Estimates, from a fitted model

# ML-estimated longitudinal sound velocity [km/s]; ML-estimated Debye temperature [kelvin]; ML-estimated enthalpy of formation from the elements [eV atom⁻¹]
CuFe₂As₂H₂O₁₀ is 5.6, 427, -1.4
CaSiP2 is 6.3, 383, -0.8
Fe2.54V0.46Ge is 5.7, 421, -0.18
Ge₀.₉₉Ni₄Sb₁₁.₀₁ is 4.26, 256, -0.18
Mn2.5Fe0.8Si0.2P0.5 is 5.9, 469, -0.28
RbC₆Cl₇ is 2.88, 181, -0.33
Ti3GaHN is 7.5, 560, -1.0
cubic SeCoBi (No. 216) is 3.96, 260, -0.24
MoC is 8.7, 756, -0.19
Al3Sc0.7Hf0.3 is 6.9, 524, -0.46
Ir7C3 is 5.2, 332, 0.04
Ca₄Pt₀.₂₃₇Zn₀.₇₁₁Mg is 4.20, 247, -0.22
RbLi₂LaV₂O₈ is 4.90, 356, -2.8
C₂Li₂Te is 4.08, 264, -0.23
Rb₃AsSe₄ is 2.42, 136, -1.0
Ti₂AlC₀.₃Ni₀.₇ is 7.1, 479, -0.56
Li2AgAs is 4.36, 300, -0.54
BaFe₁.₈₉Mo₀.₁₁As₂ is 4.36, 297, -0.62
CaMg(RuO3)2 is 7.0, 504, -2.0
CrCaTe3 is 3.44, 192, -0.9
Zr₃SiC₂ is 7.5, 595, -1.0
Cu₂.₉Ag₀.₁SbSe₄ is 3.92, 235, -0.22
LuNi0.8Co0.2Sb is 4.44, 306, -0.9